Estimates for ideal, clean interfaces

BaHCl(001)/KAlF4(001) junction by ML-estimated r2SCAN+rVV10 => W_sep 0.1 J/m²
CdTe(111)A/Na2S(111) junction by ML-estimated r2SCAN+rVV10 => W_sep 0.6 J/m²
Pt3Ge2(001)/Cu2GeTe3(101) junction by ML-estimated r2SCAN+rVV10 => W_sep 1.1 J/m²
WSe2(0001)/BeTe(100) junction by ML-estimated r2SCAN+rVV10 => W_sep 0.3 J/m²